Machine-learning estimates, not calculations

compound & theory & remark & work of separation [J/m²] \\
\hline
P41212 Ti5Si4(101) on P-62m Pd2Ge(10-10) & ML-estimated r2SCAN+rVV10 & - & 3.47 \\
hexagonal Ti2InN (0001) grown on monoclinic CaGa4O7 (100) & ML-estimated r2SCAN+rVV10 & this method failed a lab check: work of separation & 3.74 \\
cubic SrTl (100) grown on cubic CoCr2O4 (100) & ML-estimated r2SCAN+rVV10 & this method failed a lab check: work of separation & 3.11 \\
cubic Ir (110) grown on cubic LiTl (100) & ML-estimated r2SCAN+rVV10 & - & 3.27 \\
hexagonal TaSi2 (10-11) grown on cubic La (100) & ML-estimated r2SCAN+rVV10 & - & 3 \\
V(110) on TiO2(001) (anatase structure) & ML-estimated r2SCAN+rVV10 & this method failed a lab check: a work of adhesion's change between two substrates & 2.99 \\
P42/mmc PtS(112) on Fm-3m LiCl(100) & ML-estimated r2SCAN+rVV10 & - & 0.45 \\
cubic PmPo (100) grown on cubic ThP (100) & ML-estimated r2SCAN+rVV10 & - & 1.04 \\
tetragonal RuO2 (110) grown on tetragonal PtS (101) & ML-estimated r2SCAN+rVV10 & this method failed a lab check: work of separation & 1.2 \\
tetragonal In (101) grown on hexagonal Os (0001) & ML-estimated r2SCAN+rVV10 & - & 3 \\
Al3Sc (111)/rhombohedral MoB2-type MoB2 (01−12) stack & ML-estimated r2SCAN+rVV10 & this method has passed no lab check, and failed one on pairs that react & 3.18 \\
cubic ThN (100) grown on trigonal HfS2 (0001) & ML-estimated r2SCAN+rVV10 & this method failed a lab check: work of separation & 1.62 \\
cubic NbC (100) grown on rhombohedral BaGeF6 (10-10) & ML-estimated r2SCAN+rVV10 & this method failed a lab check: work of separation & 0.68 \\
cubic Fe (110) grown on monoclinic GaTe (20-1) & ML-estimated r2SCAN+rVV10 & this method failed a lab check: work of separation & 1.14 \\
trigonal Ni2In3 (0001) grown on tetragonal Hf3Te2 (001) & ML-estimated r2SCAN+rVV10 & - & 0.62 \\
tetragonal TaO2 (110) grown on cubic La (111) & ML-estimated r2SCAN+rVV10 & - & 2.44 \\